Machine-learning estimates for known or invented materials (not calculations)

When a Rb3SSe3V(210) slab (space group Pnma, orthorhombic) (from the bulk band edges) is calculated with ML-r2SCAN+rVV10, the ionisation energy is 4.7 eV.

We ran ML-hybrid DFT (HSE06) on the (0001) surface of Sn6Sb4Te3I2 (space group P3m1) (from the bulk band edges) and found that its ionisation energy is 5.1 eV.

We ran ML-hybrid DFT (HSE06) on the (001) surface of KAgTeS3 (space group P21/c) (from the bulk band edges) and found that its ionisation energy is 5.3 eV.

When a C8H4N4O2Pb(001) slab (space group C2221, orthorhombic) (from the bulk band edges) is calculated with ML-r2SCAN+rVV10, the ionisation energy is 6.5 eV.

When a paraelectric P2S6Sn2(101) slab (from the bulk band edges) is calculated with ML-hybrid DFT (HSE06), the ionisation energy is 6.2 eV.

We ran ML-DFT (r2SCAN) on an Au3BiCs2Cu12S10(102) slab (space group P4/nmm, tetragonal) (from the bulk band edges) and found that its ionisation energy is 4.6 eV.

We ran ML-hybrid DFT (HSE06) on the (0001) surface of Ge3S4O2 (space group P-6c2) (from the bulk band edges) and found that its ionisation energy is 7.6 eV.

We ran ML-hybrid DFT (HSE06) on a F6MnTi(100) slab (space group Fm-3m, cubic) (from the bulk band edges) and found that its ionisation energy is 8.3 eV.

We ran ML-hybrid DFT (HSE06) on a CaFNbO3(20-1) slab (space group C2/m, monoclinic) (from the bulk band edges) and found that its ionisation energy is 7.5 eV.

We ran ML-DFT (r2SCAN) on a LaO7Sc2Ta(011) slab (space group Cmcm, orthorhombic) (from the bulk band edges) and found that its ionisation energy is 6.7 eV.

When a double perovskite ErO6Sr2Ta(10-2) slab (from the bulk band edges) is calculated with ML-hybrid DFT (HSE06) (remark: 4f levels left out), the ionisation energy is 6.2 eV.

When a F20HoK2La3Na6(01-12) slab (space group R-3m, rhombohedral) (from the bulk band edges) is calculated with ML-hybrid DFT (HSE06) (remark: 4f levels left out), the ionisation energy is 8.5 eV.